Properties predicted by machine learning (not simulated directly).

W(110)/ThO2(111) interface by ML-r2SCAN+rVV10 (remark: this method failed a lab check) -> work of separation 1.54 J/m²
CuAu(101)/polar orthorhombic hafnia-type HfO2(210) interface by ML-r2SCAN+rVV10 (remark: this method failed a lab check) -> work of separation 1.07 J/m²